Machine-learning estimates, not calculations

One Ge atom in place of a host La atom directly beside substitutional Lu on the La site in hexagonal La2O3 (P-3m1) was studied in ML-estimated HSE06 (remark: shallow levels aren't counted), where its charge transition level (-1/-3) below the conduction band minimum equals 0.83 eV.
Within ML-predicted HSE06, substitutional F on the O site in the first coordination shell of the Fe_Hf substitutional defect in HfZrO4 (Pc) (an ordered alloy) (remark: shallow levels aren't counted) is found to have a depth of the -1/-3 level below the CBM of 0.36 eV.
Cd on Ga's site next to interstitial Cl in 3C-GaP was studied in ML-estimated HSE06 (remark: shallow levels aren't counted), where its depth of the 0/-1 level below the CBM equals 0.78 eV.
Li on Ti's site next to interstitial vanadium (V, which isn't a vacancy) in rutile TiO2 (P42/mnm) was studied in ML-estimated HSE (remark: shallow levels aren't counted), where its charge-state transition level (0/+2) under the CBM equals 2.69 eV.
The S-on-O substitution in the first coordination shell of the N interstitial in bixbyite In2O3 was studied in estimated HSE06 (remark: shallow levels aren't counted), where its +3/+1 level below the conduction band minimum equals 1.06 eV.
Within ML-HSE06, the N_C-Se_C complex in diamond (remark: shallow levels aren't counted) is found to have a transition level below conduction band (+1/0) of 1.14 eV.
A Cl_O substitution paired with a Si_Al substitution in theta-Al2O3 (C2/m) was studied in ML-predicted HSE06 (remark: shallow levels aren't counted), where its charge transition level (+2/0) below the conduction band minimum equals 1.5 eV.
A nearest-neighbor pair of Zr in place of one Al atom and C in place of one O atom in rhombohedral LaAlO3 (R-3c) was studied in ML-HSE06 (remark: shallow levels aren't counted), where its +7/+5 transition level relative to the CBM (downward) equals 3.71 eV.
Within estimated HSE06, substitutional F on the O site directly beside the As_Mg substitutional defect in MgO (Fm-3m) (remark: shallow levels aren't counted) is found to have a transition level below conduction band (0/-1) of 0.29 eV.
The Li_Si-Cu_i pair in α-quartz SiO2 was studied in surrogate HSE06 (remark: shallow levels aren't counted), where its depth of the -1/-2 level below the CBM equals 3.41 eV.
The Au_Si-Cl_Si complex in diamond cubic Si (Fd-3m) was studied in ML-predicted HSE06 (remark: shallow levels aren't counted), where its E_C − ε(+1/0) equals 0.5 eV.
Within surrogate HSE06, Y on Sn's site next to interstitial Cl in tetragonal SnO (remark: shallow levels aren't counted) is found to have a transition level below conduction band (+2/0) of 0.43 eV.
Ba on Hf's site next to Mo on Hf's site in monoclinic HfO2 was studied in ML-estimated HSE06 (remark: shallow levels aren't counted), where its -2/-3 level below the conduction band minimum equals 0.59 eV.
A Cl atom occupying a C site paired with an In_C substitution in 4H-SiC (P63mc) was studied in ML-estimated HSE06 (remark: shallow levels aren't counted), where its ε(-1/-2) measured down from the conduction band edge equals 0.02 eV.